Output of a DFT surrogate for materials that may not exist (not simulated directly)

When the (103) face of CaBa2O3 (Immm, No. 71) (from the bulk band edges) is calculated with ML-r2SCAN, the VBM depth below vacuum is 3.24 eV.
We ran an ML model of a dielectric-dependent hybrid + SOC on the NaTaxSb1−xO3 (x = 0.25)–KxNa1−xSbO3 (x = 0.5) heterointerface, coherently strained to (001)-oriented PrScO3 (remark: this method failed a lab check) and found that its valence band offset of NaTa0.25Sb0.75O3 with respect to K0.5Na0.5SbO3 is -0.04 eV.
We ran ML-r2SCAN on the (103) face of Pt5Ni (P4/mmm, No. 123) and found that its r2SCAN-calculated hydrogen adsorption energy ΔE_H is -0.60 eV.
When a neutral oxygen monovacancy (VO) in barium tungsten oxide (I41/a, No. 88) (O-rich conditions) is calculated with ML-r2SCAN, the E_form is 5.48 eV.
We ran ML-r2SCAN on crystalline Nb3MoN4 in contact with a-ZrO2, interfacial oxygen 2 nm⁻² (remark: a learned potential made the glass) and found that its unrelaxed Wad is 3.84 J/m².
When the AlAs1−xPx (x = 0.875)–AlAs heterointerface, coherently strained to (110)-oriented GaAs is calculated with ML-HSE06 + SOC (remark: this method failed a lab check), the valence band offset of AlAs0.125P0.875 with respect to AlAs is -0.31 eV.
When V3SrNSe4 (P42/mnm, No. 136) is calculated with ML-r2SCAN, the K0 is 60 GPa.
When La4Rh3 on N-terminated diamond (111) is calculated with ML-r²SCAN with HSE06 band edges (remark: this method failed a lab check), the φBn is 0.99 eV.
When Al4CoNd2Ge2 (P-6m2, No. 187) is calculated with ML-r2SCAN, the elastic shear modulus is 66 GPa.
We ran ML-r²SCAN+rVV10 with HSE06 band edges on rhombohedral CdCN2 (11-20) on cubic Li2AgSb (110), lattice match 3 and found that its valence band offset of CdCN2 with respect to Li2AgSb is -2.54 eV.
We ran ML-r²SCAN with HSE06 band edges on interstitial As in BAs (P63mc) (remark: further charges may be stable) and found that its (0/-) thermodynamic transition level above the valence band edge is 0.90 eV.
When CdSrBaSbAs (P-4m2, No. 115) (at T = 300 K) is calculated with ML-r²SCAN+rVV10, the isotopically pure κph is 1.49 W/(m K).
We ran ML-r²SCAN+rVV10 on CdCN3H6I3 (Cc, No. 9) and found that its elastic shear modulus is 4.68 GPa.
When N on O's site in BiPO4 (I-4) is calculated with ML-r²SCAN with HSE06 band edges (remark: further charges may be stable), the (0/-) thermodynamic transition level above the valence band edge is 1.91 eV.
When amorphous Si62B27P11 oxide is calculated with ML-r²SCAN+rVV10 (remark: a learned potential made the glass), the Young's modulus is 50.0 GPa.
When the (20-21) face of BiNi3 (P63/mmc, No. 194) is calculated with ML-LDA, the E_vac − EF is 4.55 eV.
When a nitrogen monovacancy (VN) in AgNH3I (Pmn21, No. 31) is calculated with ML-r²SCAN with HSE06 band edges (remark: further charges may be stable), the (0/-) thermodynamic transition level above the valence band edge is 1.59 eV.
We ran ML-r²SCAN+rVV10 on amorphous P46Ge19Se35 (remark: a learned potential made the glass) and found that its Young's modulus is 25.3 GPa.
When the InAs1−xSbx (x = 0.5)–AlAs heterointerface, coherently strained to (001)-oriented InP is calculated with ML-HSE06 + SOC (remark: this method failed a lab check), the conduction band offset of AlAs with respect to InAs0.5Sb0.5 is 0.47 eV.
We ran ML-r2SCAN on Ti2Si3Se (Cmcm, No. 63) and found that its formation energy from the elements is -0.74 eV per atom.
We ran ML-r2SCAN on the (221) face of C16H38I2N4O2 (P-1, No. 2) (from the bulk band edges) and found that its VBM depth below vacuum is 5.53 eV.
When Ba3Ca3Sn9RhAuCl6 (I4/mmm) is calculated with ML-r2SCAN, the elastic shear modulus is 21.1 GPa.
We ran ML-r²SCAN+rVV10 with HSE06 band edges on the Pt (111)–ML MoTe2 interface (remark: this method failed a lab check) and found that its φBn is 0.85 eV.
We ran ML-HSEsol on Ac3DySb4 (R-3c) (remark: without LO-TO splitting) and found that its highest optical phonon frequency at Γ is 138 1/cm.
When amorphous Mo81Hf19 oxynitride with 17% N is calculated with ML-r²SCAN+rVV10 (remark: a learned potential made the glass), the gravimetric density is 5.91 g/cm3.
When the (101) face of PdCuCs2I5 (P4/mmm, No. 123) is calculated with ML-r2SCAN, the VBM depth below vacuum is 4.88 eV.
When O in Ir at 500 K is calculated with ML-r2SCAN, the free energy of grain boundary segregation is -1.43 eV.
When the (031) surface of CsNa8Br (Amm2) is calculated with ML-r²SCAN+rVV10, the E_vac − EF is 2.49 eV.
When a tantalum self-interstitial (Ta_{i}) in samarium orthotantalate (C2/c, No. 15) is calculated with ML-HSE06 (remark: further charges may be stable; 4f levels left out), the (+/0) thermodynamic transition level above the valence band edge is 4.44 eV.
We ran ML-r²SCAN+rVV10 on amorphous Al43Si32Sr17Ba8 oxide (remark: a learned potential made the glass) and found that its per-atom formation energy is -3.21 eV per atom.
We ran ML-r²SCAN+U on TcCu2CrBa2O10 (P3, No. 143) and found that its K0 is 66 GPa.
We ran ML-r²SCAN+rVV10 on Pt2Si (101) covered by Co (0001) (remark: this method failed a lab check) and found that its reversible work per unit area to separate the interface into two free surfaces is 3.20 J/m².